Here we consider YNa9V4S16, which has an ML-estimated bulk modulus K of 19.4 GPa.
Here we consider Ba3MnC2N6, which has an ML-estimated bulk modulus K of 76 GPa.
Here we consider Zr0.9Cu6Ni5.4Sn0.6, which has an ML-estimated bulk modulus K of 158 GPa.
Here we consider KPrNbAgO5, which has an ML-estimated bulk modulus K of 116 GPa.
Here we consider Au0.15Cu0.135Pd0.015Te0.7 (No. 221), which has an ML-estimated bulk modulus K of 41.6 GPa.
Here we consider ordered PrFe6Sb1.5As3.5, which has an ML-estimated bulk modulus K of 109 GPa.